At the ML-DFT (r2SCAN) level, a Ru3Au/a-Al2O3 stack (remark: a learned potential made the glass; this method failed a lab check) shows an effective work function of the metal on the dielectric of 4.70 eV. At the ML-r2SCAN with HSE06 band edges level, Co2Si on a Ge(100) substrate (remark: this method failed a lab check) shows an n-type SBH of 0.59 eV. At the ML-DFT (PBEsol) level, HfTi2N (P4/nmm) shows a formation energy per atom of -1.02 eV/atom. According to ML-DFT (r2SCAN), La3VO7 (P21212) (absolute temperature 300 K) has a phonon thermal conductivity of the isotopically pure crystal of 1.76 W/(m K). According to ML-DFT (r2SCAN), MgCdCuWO6 (P-1) has an isotropic average of the lattice thermal conductivity tensor at 300 K without isotopic disorder (phonon Boltzmann equation, r2SCAN meta-GGA) of 3.6 W/(m K). At the ML-r2SCAN with HSE06's shift level, glassy AlHfON (22.4 at.% Al, 18.3 at.% Hf, 37.3 at.% O and 21.9 at.% N) (remark: a learned potential made the glass; this method failed a lab check) shows an estimated Tauc optical gap of 3.95 eV. According to ML-r2SCAN+rVV10 with HSE06 band edges, Cd(0001) on AlF3(11−20) (rhombohedral trifluoride structure) has an n-type SBH of 1.11 eV. According to ML-HSE06+D3, Ba4Cu2MgScO5Te2F (P4/nmm) has an estimated band-gap energy of 2.18 eV. According to ML-HSE06 with spin–orbit coupling, In0.0625Al0.9375N/In0.25Ga0.75N on GaN(0001) (remark: this method failed a lab check) has a conduction-band offset (In0.25Ga0.75N minus In0.0625Al0.9375N) of -1.58 eV. According to ML-r2SCAN+rVV10 with HSE06 band edges, a P6/mmm LaZn5(10-10) contact to P-3m1 CaCd2Sb2(0001) (remark: this method failed a lab check) has an n-type SBH of 0.46 eV. According to ML-r2SCAN+rVV10, glassy lanthanum niobium yttrium oxide (La0.49Nb0.41Y0.1O1.91) (remark: a learned potential made the glass) has a modulus of elasticity in tension of 81 GPa. At the ML-r2SCAN+rVV10 level, amorphous Ga14Te51Se35 (remark: a learned potential made the glass) shows a modulus of elasticity in tension of 20.9 GPa. According to ML-DFT (r2SCAN), Cs3SbO4(OH)2·3H2O (C2/c) has an effective hole mass of 24.6 mₑ. At the ML-DFT (r2SCAN) level, LiMgAlSn (F-43m) shows an incompressibility of 47.1 GPa. According to ML-hybrid DFT (HSE06), the (11-21) surface of CdSe (P6422) (from the bulk band edges) has an ionization potential of 6.07 eV. At the ML-HSE06 with spin–orbit coupling level, In0.125Ga0.875As0.125Sb0.875/CdS0.875Se0.125 on GaSb(110) (remark: this method failed a lab check) shows a valence-band offset (In0.125Ga0.875As0.125Sb0.875 minus CdS0.875Se0.125) of 1.75 eV. At the ML-r2SCAN+U level, MnCr2TiO6 (R3) (remark: without LO-TO splitting) shows a highest phonon wavenumber at q = 0 (without LO–TO splitting) of 679 cm^-1. According to ML-r2SCAN+rVV10 with HSE06 band edges, Ir(001)/YVO4(110) (zircon type) has an n-type SBH of 0.75 eV. At the ML-DFT (r2SCAN) level, La2V2Ge2O (I4/mmm) shows a Drude plasma energy ħΩ_p of 1.74 eV. At the ML-r2SCAN+rVV10 with HSE06 band edges level, a P6/mmm YCu5(10-10) contact to Pnma SnS(100) (remark: this method failed a lab check) shows an n-type SBH of 0.21 eV. According to ML-DFT (r2SCAN), the HfOsGe (331) surface (F-43m) has a surface energy σ of 1.65 J/m^2. According to ML-DFT (r2SCAN), Na4OC2 (Imm2) has an incompressibility of 26.8 GPa. According to ML-DFT (r2SCAN), Sn4As3 on a BAs(001) substrate has an interfacial energy of 0.62 J/m^2. According to ML-DFT (r2SCAN), the Ba3Ta4O13 (001) surface (P4/mmm) has an ionization potential of 5.93 eV.